Values estimated by a neural network (not simulated directly).

ordered ZrAs0.5P0.5 in P-62m by ML-r2SCAN => Drude plasma energy ħΩ_p 2.71 eV
ZrRe in Cmmm by ML-r2SCAN => Drude plasma energy ħΩ_p 6.30 eV
CaLa2Pt9 in R-3m by ML-r2SCAN => Drude plasma energy ħΩ_p 3.12 eV
Lu4Zn15Co15Ru4 in P63/mmc by ML-r2SCAN => Drude plasma energy ħΩ_p 2.65 eV
Be7Rh6 in R-3m by ML-r2SCAN => Drude plasma energy ħΩ_p 4.86 eV
Hf4Zn18Ag2Rh in R3 by ML-r2SCAN => Drude plasma energy ħΩ_p 2.98 eV
Ca2Cu6Sn in P-3m1 by ML-r2SCAN => Drude plasma energy ħΩ_p 4.52 eV
ZrMo6 in Immm by ML-r2SCAN => Drude plasma energy ħΩ_p 6.35 eV
BaAgSi in Immm by ML-r2SCAN => Drude plasma energy ħΩ_p 3.03 eV
V3Te4Ir3 in P3m1 by ML-r2SCAN => Drude plasma energy ħΩ_p 1.48 eV
Sr6AsS4 in I4/mcm by ML-r2SCAN+rVV10 => Drude plasma energy ħΩ_p 0.65 eV
LuNiZn4 in P4/mmm by ML-r2SCAN => Drude plasma energy ħΩ_p 5.78 eV
PbScTeO6 in P-31c by ML-r2SCAN => Drude plasma energy ħΩ_p 2.30 eV
HfZrSnSb in P-6m2 by ML-r2SCAN+rVV10 => Drude plasma energy ħΩ_p 3.39 eV
Y2Pd4GeP3 in P4mm by ML-r2SCAN => Drude plasma energy ħΩ_p 4.16 eV
CaZrPt6 in P-31m by ML-r2SCAN => Drude plasma energy ħΩ_p 3.70 eV
Sr3Ca8Al2Ag9 in Pmmn by ML-r2SCAN => Drude plasma energy ħΩ_p 2.69 eV
Tm4MgZrMnNi2Ge5 in R3m by ML-r2SCAN => Drude plasma energy ħΩ_p 1.82 eV
Sr3Ga2Pd3 in P63/mmc by ML-r2SCAN => Drude plasma energy ħΩ_p 3.07 eV
Cr4C3N in R3m by ML-r2SCAN => Drude plasma energy ħΩ_p 3.56 eV
Ca4Zr3V2Cu2 in Cmmm by ML-r2SCAN => Drude plasma energy ħΩ_p 2.24 eV
ScZr2In4 in I4/mmm by ML-r2SCAN => Drude plasma energy ħΩ_p 3.67 eV
Ba8RhPdAu2 in P2/m by ML-r2SCAN => Drude plasma energy ħΩ_p 1.87 eV
Sc4W2Ge3C3 in C2/c by ML-r2SCAN => Drude plasma energy ħΩ_p 2.57 eV